Q: What does ML-r2SCAN give for a neutral germanium-site vacancy (V(Ge)) in rhodium platinum germanide Rh₂PtGe₃ in No. 62 (Ge-rich limit)?
A: The formation energy E_f is 1.98 eV.

Q: What does ML-r²SCAN+U give for the potassium rubidium aluminum oxide KRb₂Al₄O₈ in No. 143?
A: The predicted VBM–CBM gap is 2.44 eV.

Task: estimate the ML-r2SCAN result for the barium chromium nitride Ba₇CrN₆ in No. 60.
Answer: average electron effective mass 2.20 m₀

Task: estimate the ML-r2SCAN result for a (102)-oriented intermetallic KRhGa₂ surface in No. 129.
Answer: work function 3.13 eV